CdS(000-1) contacted by ZrRu was studied in ML-r2SCAN with HSE06 band edges (remark: this method failed a lab check), where its barrier height ΦBn equals 0.34 eV.
V2HgTe2O10 (P-1) was studied in ML-HSE06, where its estimated band gap equals 3.19 eV.
Within ML-r2SCAN+U+rVV10, NiCr3V4O13 (P-1) is found to have an estimated band gap of 0.81 eV.
Al2HgO4 (P2_1/c) was studied in ML-r2SCAN+U and HSE06, where its ion-clamped dielectric constant equals 3.26.
SrB2O4 (strontium metaborate) (P2_1/c) was studied in ML-r2SCAN+rVV10, where its estimated band gap equals 6.99 eV.
In2Ca3Cl8 (C2/m) was studied in ML-r2SCAN+rVV10, where its electron effective mass m* equals 1.15 m₀.
Ca24V5Co2Cu3Pt6 (I-4m2) was studied in ML-r2SCAN, where its Drude plasma frequency equals 1.34 eV.
A neutral O vacancy in Sr2Bi2O5 (P-421m) (O-rich) was studied in ML-r2SCAN+rVV10, where its formation energy equals 3.24 eV.
Within ML-r2SCAN, La2LiCs2B2P5O20(111) surface (P2) is found to have a γ_surf of 0.58 J/m2.
Pd(001) on top of GaN(10−10) was studied in ML-r2SCAN+rVV10 with HSE06 band edges, where its barrier height ΦBn equals 1.79 eV.
Zr at an interstitial site in LuTaO4 (lutetium tantalate) (P2/c) was studied in an ML model of the study of a defect (r2SCAN, against HSE06's band edges, with one trapped carrier's self-interaction removed) (remark: further charges may be stable), where its defect formation energy at mid-gap under the most favorable growth conditions equals 1.71 eV.
amorphous Fe36In34Sn18Si12 oxide was studied in ML-r2SCAN with HSE06's shift (remark: a learned potential made the glass; this method failed a lab check), where its estimated band gap energy by the Tauc method equals 3.10 eV.
Within ML-r2SCAN, the (0001) surface of AgZn2Ti6 (P-3m1) is found to have a workfunction of 3.91 eV.
Within ML-r2SCAN with HSE06 band edges, AlGaAs2(110) contacted by Ta2B (remark: this method failed a lab check) is found to have a barrier height ΦBn of 0.68 eV.
Sc6CaSr2Si6 (P4/mcc) was studied in ML-r2SCAN, where its bulk elastic modulus equals 63 GPa.
Within ML-r2SCAN, Cu6Ni(10-14) surface (R-3m) is found to have a workfunction of 4.67 eV.